Surrogate-model predictions

cubic ZrRh3 (110) with a CsCl-type TiTc (111) overlayer
functional: ML-estimated r²SCAN+rVV10
ideal work of separation (W_sep): 5.2 J m⁻²